According to ML-r2SCAN+rVV10 with HSE06 band edges, the TaS2/1L-TiS3 junction (remark: this method failed a lab check) has a φBn of 0.9 eV.
At the ML-r2SCAN+rVV10 with HSE06 band edges level, monolayer PtSe2 on TiN(110) (remark: this method failed a lab check) shows a φBn of 0.8 eV.
According to ML-r2SCAN+rVV10 with HSE06 band edges, the 1T-TaS2/1L-ZrS3 junction (remark: this method failed a lab check) has a φBn of 0.6 eV.
According to ML-r2SCAN+rVV10 with HSE06 band edges, the IrO2(110)/1L-SnO junction (remark: this method failed a lab check) has a φBn of 2.2 eV.